Estimated by a model fitted to DFT

We ran ML-predicted r²SCAN+rVV10 on the YPd3 (100) (Pm-3m)/cobalt(II,III) oxide (100) (Fd-3m) interface (remark: this method failed a lab check: work of separation) and found that its W_sep is 4.44 J/m2.

When the palladium silicide (10-10) (P-62m)/PtCoO2 (11-20) (R-3m) interface is calculated with ML-predicted r²SCAN+rVV10, the W_sep is 2.54 J/m2.

We ran ML-predicted r²SCAN+rVV10 on the BaMoO3 (111) (Pm-3m)/Pt3Si (11-1) (C2/m) interface and found that its W_sep is 3.78 J/m2.

When Pm-3m ThRh3(110) on P63/mmc WSe2(0001) is calculated with ML-predicted r²SCAN+rVV10 (remark: this method failed a lab check: work of separation), the W_sep is 1.52 J/m2.

We ran ML-predicted r²SCAN+rVV10 on Pm-3m PrMg(110) on F-43m DyNiSb(110) (remark: this method failed a lab check: work of separation) and found that its W_sep is 1.97 J/m2.

We ran ML-predicted r²SCAN+rVV10 on the vanadium phosphide (10-10) (P63/mmc)/titanium dioxide (110) (P42/mnm) interface (remark: this method failed a lab check: work of separation) and found that its W_sep is 0.68 J/m2.

We ran ML-predicted r²SCAN+rVV10 on the InGaO3 (10-12) (P63/mmc)/AgCd2GaS4 (100) (Pmn21) interface and found that its W_sep is 1.19 J/m2.

We ran ML-predicted r²SCAN+rVV10 on the platinum diphosphide (100) (Pa-3)/lead titanate (110) (Pm-3m) interface and found that its W_sep is 1.39 J/m2.

When the vanadium monoboride (010) (Cmcm)/iron(II) fluoride (101) (P42/mnm) interface is calculated with ML-predicted r²SCAN+rVV10 (remark: this method failed a lab check: work of separation), the W_sep is 2.62 J/m2.

We ran ML-predicted r²SCAN+rVV10 on the ZrIr3 (111) (Pm-3m)/ZrRh3 (111) (Pm-3m) interface and found that its W_sep is 5.63 J/m2.

When P63/mmc Ho(10-10) on Cmcm TaB(001) is calculated with ML-predicted r²SCAN+rVV10, the W_sep is 3.53 J/m2.

We ran ML-predicted r²SCAN+rVV10 on the hafnium oxide (110) (Fm-3m)/lithium selenide (110) (Fm-3m) interface and found that its W_sep is 1.25 J/m2.

When the Cu3Sn (001) (Pmmn)/TiTc (100) (Pm-3m) interface is calculated with ML-predicted r²SCAN+rVV10, the W_sep is 3.33 J/m2.

When the 4H silicon carbide (11-20)/ferric oxide (01-12) (R-3c) interface is calculated with ML-predicted r²SCAN+rVV10, the W_sep is 3.5 J/m2.

We ran ML-predicted r²SCAN+rVV10 on Pnma NiSi(111) on Imm2 Cu2GeTe3(010) and found that its W_sep is 1.7 J/m2.

When the tantalum nitride (10-10) (P-6m2)/xenon difluoride (101) (I4/mmm) interface is calculated with ML-predicted r²SCAN+rVV10 (remark: this method failed a lab check: work of separation), the W_sep is 1.4 J/m2.

We ran ML-predicted r²SCAN+rVV10 on the ZrW2 (100) (Fd-3m)/copper(I) chloride (100) (F-43m) interface (remark: this method failed a lab check: work of separation) and found that its W_sep is 3.14 J/m2.

We ran ML-predicted r²SCAN+rVV10 on the neodymium hexaboride (111) (Pm-3m)/niobium diselenide (0001) (P63/mmc) interface and found that its W_sep is 0.85 J/m2.

When the Ni3Sn4 (100) (C2/m)/K2PtS2 (001) (Immm) interface is calculated with ML-predicted r²SCAN+rVV10 (remark: this method failed a lab check: work of separation), the W_sep is 0.43 J/m2.

When the cesium bromide (110) (Pm-3m)/Ge4As2Te7 (0001) (R-3m) interface is calculated with ML-predicted r²SCAN+rVV10, the W_sep is 0.24 J/m2.

When the tantalum nitride (100) (Fm-3m)/tin telluride (100) (Fm-3m) interface is calculated with ML-predicted r²SCAN+rVV10 (remark: this method failed a lab check: work of separation), the W_sep is 1.61 J/m2.

We ran ML-predicted r²SCAN+rVV10 on the Nb5Se4 (100) (I4/m)/BaB2Se6 (001) (Cmce) interface (remark: this method failed a lab check: work of separation) and found that its W_sep is 0.19 J/m2.

We ran ML-predicted r²SCAN+rVV10 on Fm-3m Co2FeSi(110) on Im-3m W(110) and found that its W_sep is 5.03 J/m2.

We ran ML-predicted r²SCAN+rVV10 on the SrPd5 (0001) (P6/mmm)/yttrium orthoferrite (110) (Pnma) interface (remark: this method failed a lab check: work of separation) and found that its W_sep is 1.79 J/m2.